These calculated values have been blurred a little, so none is exact

We ran approximate HSE06 on N on the O sublattice directly beside one Si atom in place of a host Ga atom in β-Ga2O3 and found that its complex binding energy, N_O(+1) + Si_Ga(+1) → N_O–Si_Ga(+2) is -0.42 eV.